Estimates, from a fitted model

For each compound: ML-estimated Debye temperature [K]; ML-estimated hardness [gigapascals]; ML-estimated heat of formation [eV/atom]; ML-estimated melting point T_m [K]; ML-estimated rigidity modulus [gigapascals]
Sn<sub>2</sub>Te<sub>2</sub>Rh<sub>3</sub> = 238 4.2 -0.45 1300 46.6
Y<sub>3</sub>Fe = 231 1.9 -0.06 1200 23.8
Sr7TiNbPt3Ni = 165 2.5 -0.46 1100 15.2
Y<sub>0.95</sub>Ho<sub>0.05</sub> = 234 0.46 -0.08 1700 25.0
LaSi<sub>3</sub>Co = 456 6.0 -0.66 1600 71
CuNi<sub>3</sub>N = 371 4.6 -0.02 1200 70
Sr<sub>2</sub>Co<sub>2</sub>Ni(MoO)<sub>2</sub> = 293 5.9 -1.03 1500 48.9
SrCuSn = 242 3.0 -0.42 1200 27.3
VPbS<sub>2</sub> = 204 2.1 -0.86 1400 26.1
Ti3P3Pt4 = 302 7.4 -0.95 1600 69
Sr<sub>2</sub>MnZn<sub>2</sub>P<sub>2</sub>O<sub>2</sub> = 290 5.6 -1.63 1500 46.4
CaSe<sub>6</sub> = 172 0.9 -0.56 680 11.2
RhNdCu = 225 4.4 -0.50 1300 32.7
cubic Fe<sub>0.5</sub>Rh<sub>1.5</sub> (Pm-3m) = 431 2.2 -0.09 1800 118
La<sub>11.4</sub>Nd<sub>0.6</sub>GeO<sub>20</sub> = 380 6.9 -3.61 2200 49.4
GeS<sub>0.8</sub>O<sub>1.2</sub> = 311 4.9 -1.32 1100 22.0